Estimates from a network trained on simulations for possibly hypothetical materials (not simulated directly)

Ba3TiO5 in I4/mcm; ML-r²SCAN; hole–LO-phonon Fröhlich coupling α_h: 5.5
Na5Si2Ge3Rh5O20 in #2; ML-r²SCAN; hole–LO-phonon Fröhlich coupling α_h: 4.9